Rough figures, taken from calculations and perturbed at random

## α-Al2O3 [R-3c], Li on Al's site
approximate DFT-HSE06 results
double acceptor level (-/2-) above E_v: 1.31 eV

## monoclinic zirconia, strontium-carbon pair (Sr_Zr–C_O)
approximate DFT-HSE06 results
association energy for C_O⁰ + Sr_Zr²⁻ -> (C_O–Sr_Zr)²⁻ (energy released on pairing): 0.37 eV

## cubic indium oxide, hydrogen-aluminum pair (Hᵢ–Al_In)
approximate DFT-HSE06 results
association energy for Al_In⁰ + Hᵢ⁺ -> (Al_In–Hᵢ)⁺ (energy released on pairing): -0.24 eV

## α-tin monoxide [P4/nmm, tetragonal], gallium-gallium pair (Ga_Sn–Ga_Sn)
approximate DFT-HSE06 results
association energy for Ga_Sn⁰ + Ga_Sn⁰ -> (Ga_Sn–Ga_Sn)⁰ (energy released on pairing): 0.85 eV

## alpha-quartz silica [P3₂21, trigonal], germanium-fluorine pair (Ge_Si–F_O)
approximate DFT-HSE06 results
donor level (+/0) below E_c: 3.35 eV

## c-boron nitride, nitrogen monovacancy (V_N)
approximate DFT-HSE06 results
remark: v_N can rearrange into a lower defect
donor level (+/0) above E_v: 4.29 eV

## Si (silicon), copper-gallium pair (Cuᵢ–Ga_Si)
approximate DFT-HSE06 results
association energy for n-type limit, E_F = E_c (energy released on pairing): 0.75 eV

## monoclinic hafnium oxide, lithium-strontium pair (Liᵢ–Sr_Hf)
approximate DFT-HSE06 results
remark: the host may rearrange around Sr_Hf–Li_i(+1)
transition level (+/-) above E_v: 1.04 eV

## cubic diamond (carbon), tin-oxygen pair (Sn_C–O_C)
approximate DFT-HSE06 results
double donor level (2+/+) above E_v: 0.47 eV

## HfZrO₄ (HZO) [Pc, monoclinic], yttrium-titanium pair (Y_Hf–Ti_Hf), ordered alloy structure
approximate DFT-HSE06 results
remark: the host may rearrange around Ti_Hf–Y_Hf(+1)
donor level (+/0) below E_c: 5.22 eV

## zinc-blende SiGe [F-43m], P on Ge's site next to a vacancy of Ge, an ordered alloy
approximate DFT-HSE06 results
remark: P_Ge–v_Ge(+1) can rearrange into a lower defect; P_Ge–v_Ge(0) can rearrange into a lower defect; P_Ge–v_Ge can rearrange into a lower defect
donor level (+/0) above E_v: -0.38 eV

## β-gallium oxide [C2/m, monoclinic], tin-aluminum pair (Sn_Ga–Al_Ga)
approximate DFT-HSE06 results
association energy for neutral defects (energy released on pairing): -0.22 eV

## wurtzite GaN [P63mc], interstitial H next to interstitial N
approximate DFT-HSE06 results
donor level (+/0) above E_v: 1.5 eV

## diamond-cubic Ge [Fd-3m], Ga on Ge's site next to Si on Ge's site
approximate DFT-HSE06 results
association energy for E_F = E_v + E_g/2 (energy released on pairing): -0.12 eV

## β-Si3N4 [P63/m], C on N's site next to P on Si's site
approximate DFT-HSE06 results
remark: some electrons of C_N–P_Si(-4) may be the host's own; C_N–P_Si(-4) may not be converged; some electrons of P_Si(-3) may be the host's own
association energy for C_N⁻ + P_Si³⁻ -> (C_N–P_Si)⁴⁻ (energy released on pairing): -1.02 eV

## AlN (aluminum nitride), vacancy-sulfur pair (V_N–S_N)
approximate DFT-HSE06 results
triple donor level (3+/2+) above E_v: 0.6 eV

## zinc-blende GaAs [F-43m], Cu on Ga's site next to In on Ga's site
approximate DFT-HSE06 results
association energy for neutral defects (energy released on pairing): -0.11 eV

## 4H-silicon carbide [P6₃mc, hexagonal], oxygen-oxygen pair (O_C–O_C)
approximate DFT-HSE06 results
association energy for O_C⁰ + O_C⁰ + e⁻ -> (O_C–O_C)⁻ (energy released on pairing): 1.52 eV

## Si₂N₂O (disilicon dinitride oxide) [Cmc2₁, orthorhombic], vacancy-oxygen pair (V_N–O_N)
approximate DFT-HSE06 results
acceptor level (0/-) above E_v: 4.74 eV